Estimates, from a fitted model

For each compound: ML-estimated highest optical mode frequency [wavenumbers]; ML-estimated shear modulus [GPa]; ML-estimated incompressibility [GPa]; ML-estimated formation enthalpy [eV/atom]
YbCsMo2O8 [Pbcn, orthorhombic] is 987, 25.3, 48.4, -2.60
Ag3C2F5 is 1211, 7.9, 29.7, -1.09
NaLi3(IrO3)2 is 659, 45.7, 104, -1.55
MnH9Br3N2O2 is 2879, 9.8, 21.6, -0.84
Ba0.92Sr0.08I2 is 106, 10.0, 20.6, -2.08
Ca3Er2B4O12 is 1315, 53, 121, -3.32
Ga0.97Al0.03V4O8 is 731, 78, 214, -2.52
LiTi2Al5Se2O18 is 1049, 55, 100, -2.59
WRe2PbO8 is 840, 74, 152, -1.75
NaRh(SO4)2 is 1215, 32.0, 47.3, -1.51
CrGeSe3 is 347, 21.8, 41.0, -0.54
TlCrAs2O7 is 953, 32.2, 54, -1.60
In0.9Si0.1 is 160, 7.8, 44.3, -0.03
EuGe2Ru2 is 283, 54, 92, -0.62
Bi0.31P1.69S3 is 609, 12.0, 18.9, -0.28
Au2Se3 [Fdd2] is 233, 13.0, 31.3, 0.01
CuTi0.72Co1.28S4 is 395, 38.3, 100, -0.80
K2CdBr4 is 184, 7.1, 14.7, -1.66
FeBi0.75Sb0.25Au0.8 is 216, 25.5, 89, 0.05
Yb(RuAs3)4 is 313, 68, 133, -0.46
CuTeH2O4 is 2075, 23.6, 43.1, -1.05
Zr0.9Sn0.1S3 is 502, 23.8, 40.5, -1.47
Tl0.05K0.95InS2 is 328, 14.6, 27.6, -1.12
Al0.12Ga0.38In0.25Ho0.25P [F-43m, cubic] is 417, 37.1, 76, -0.70